Machine-learning estimates, not calculations

1. alpha-Al$_2$O$_3$, interstitial Li atom next to P at the O position: surrogate HSE06 pairing energy ((P$_\text{O}$-Li$_\text{i}$)$^{4+}$ formed from P$_\text{O}^{3+}$ + Li$_\text{i}^{+}$, isolated defects minus complex) -0.63 eV
2. monoclinic HfO$_2$ (P2$_1$/c, No. 14), C at the O position next to Be at the Hf position: ML-HSE06 pairing energy ((Be$_\text{Hf}$-C$_\text{O}$)$^{0}$ formed from Be$_\text{Hf}^{2-}$ + C$_\text{O}^{2+}$, isolated defects minus complex) 3.34 eV